Surrogate-model predictions

Calculations on As on O's site next to C on O's site in α-quartz SiO2 [P3221] with estimated DFT-HSE06 yield an association energy (EF at the VBM, positive if bound) of 0.65 eV.
Calculations on a complex of lutetium incorporated on the silicon sublattice and sulfur incorporated on the oxygen sublattice in sinoite (disilicon dinitride oxide) with ML-DFT-HSE06 yield an association energy ((Lu_Si–S_O) (q = +2) formed from Lu_Si (q = +1) + S_O (q = +1), positive if bound) of 2.67 eV.
Calculations on a complex of niobium incorporated on the boron sublattice and a boron vacancy in h-boron nitride [P6_3/mmc, hexagonal] with ML-DFT-HSE06 yield an association energy (EF at the CBM, positive if bound) of 1.92 eV.
Calculations on a complex of germanium incorporated on the beryllium sublattice and the vanadium interstitial in wurtzite beryllia with estimated DFT-HSE06 yield an association energy ((Ge_Be–vanadium_i) (q = +3) formed from Ge_Be (q = +2) + vanadium_i (q = +1), positive if bound) of -1.07 eV.
Calculations on a complex of cadmium incorporated on the zinc sublattice and the vanadium interstitial in zinc(II) oxide with surrogate DFT-HSE06 yield an association energy (neutral defects, positive if bound) of 0.27 eV.
Calculations on a complex of sulfur incorporated on the nitrogen sublattice and tin incorporated on the aluminum sublattice in aluminum nitride with ML-estimated DFT-HSE06 yield an association energy (EF at midgap, positive if bound) of -0.8 eV.
Calculations on a complex of phosphorus incorporated on the hafnium sublattice and yttrium incorporated on the zirconium sublattice in ordered Hf0.5Zr0.5O2 [Pc, monoclinic] (an ordered alloy) with ML-DFT-HSE06 yield an association energy ((P_Hf–Y_Zr) (q = -4) formed from P_Hf (q = -3) + Y_Zr (q = -1), positive if bound) of -0.12 eV.
Calculations on a complex of sulfur incorporated on the oxygen sublattice and tantalum incorporated on the indium sublattice in bixbyite indium(III) oxide with surrogate DFT-HSE06 yield an association energy (neutral defects, positive if bound) of -0.17 eV.
Calculations on a complex of phosphorus incorporated on the silicon sublattice and the nickel interstitial in 3C-silicon carbide [F-43m, cubic] with estimated DFT-HSE06 yield an association energy (neutral defects, positive if bound) of 0.06 eV.
With estimated DFT-HSE06, we obtain for a complex of lithium incorporated on the zinc sublattice and scandium incorporated on the indium sublattice in IGZO [P2/m, monoclinic] (an ordered alloy) an association energy (neutral defects, positive if bound) of 0.03 eV.
With surrogate DFT-HSE06, we obtain for a complex of aluminum incorporated on the scandium sublattice and manganese incorporated on the scandium sublattice in cubic scandia [Ia-3, cubic] an association energy ((Al_Sc–Mn_Sc) (q = +1) formed from Al_Sc (q = 0) + Mn_Sc (q = +1), positive if bound) of 0.19 eV.
With surrogate DFT-HSE06, we obtain for As on Si's site next to Fe on Ge's site in zinc-blende SiGe [F-43m] (an ordered alloy) an association energy (EF at the VBM, positive if bound) of 0.2 eV.
Calculations on a complex of iodine incorporated on the oxygen sublattice and indium incorporated on the titanium sublattice in anatase (titania) with surrogate DFT-HSE06 yield an association energy (EF at the CBM, positive if bound) of 0.27 eV.
With ML-estimated DFT-HSE06, we obtain for a complex of yttrium incorporated on the gallium sublattice and the manganese interstitial in gallium antimonide an association energy (EF at the CBM, positive if bound) of 0.2 eV.
Calculations on a complex of copper incorporated on the tin sublattice and iodine incorporated on the oxygen sublattice in tetragonal rutile stannic oxide with ML-predicted DFT-HSE06 yield an association energy ((Cu_Sn–I_O) (q = +1) formed from Cu_Sn (q = 0) + I_O (q = +1), positive if bound) of 2.87 eV.
Calculations on a complex of arsenic incorporated on the oxygen sublattice and a zirconium vacancy in monoclinic zirconium dioxide [P2_1/c, monoclinic] with surrogate DFT-HSE06 yield an association energy ((As_O–V_Zr) (q = +1) formed from As_O (q = +3) + V_Zr (q = -2), positive if bound) of 6.91 eV.
With ML-predicted DFT-HSE06, we obtain for a complex of beryllium incorporated on the aluminum sublattice and beryllium incorporated on the aluminum sublattice in θ-aluminum oxide [C2/m, monoclinic] an association energy ((Be_Al–Be_Al) (q = -2) formed from Be_Al (q = -1) + Be_Al (q = -1), positive if bound) of -0.59 eV.
With ML-estimated DFT-HSE06, we obtain for In on C's site next to Pt on C's site in C [Fd-3m] an association energy ((In_C–Pt_C) (q = -1) formed from In_C (q = -1) + Pt_C (q = 0), positive if bound) of 1.81 eV.
Calculations on a complex of a substitutional arsenic impurity and the cobalt interstitial in silicon with estimated DFT-HSE06 yield an association energy (EF at the VBM, positive if bound) of -0.51 eV.
Calculations on a complex of calcium incorporated on the lanthanum sublattice and the manganese interstitial in hexagonal lanthana with surrogate DFT-HSE06 yield an association energy ((Ca_La–Mn_i) (q = +1) formed from Ca_La (q = -1) + Mn_i (q = +2), positive if bound) of 0.72 eV.
With surrogate DFT-HSE06, we obtain for interstitial Fe next to interstitial H in β-Ga2O3 [C2/m] an association energy ((Fe_i–H_i) (q = +1) formed from Fe_i (q = 0) + H_i (q = +1), positive if bound) of 0.31 eV.
With ML-predicted DFT-HSE06, we obtain for a complex of potassium incorporated on the yttrium sublattice and phosphorus incorporated on the oxygen sublattice in C-type yttria an association energy ((K_Y–P_O) (q = +1) formed from K_Y (q = -2) + P_O (q = +3), positive if bound) of 2.75 eV.
Calculations on a complex of calcium incorporated on the hafnium sublattice and tellurium incorporated on the oxygen sublattice in monoclinic hafnia [P2_1/c, monoclinic] with ML-predicted DFT-HSE06 yield an association energy ((Ca_Hf–Te_O) (q = +4) formed from Ca_Hf (q = 0) + Te_O (q = +4), positive if bound) of 3.38 eV.
Calculations on a complex of a substitutional carbon impurity and the chlorine interstitial in germanium with estimated DFT-HSE06 yield an association energy (neutral defects, positive if bound) of 0.55 eV.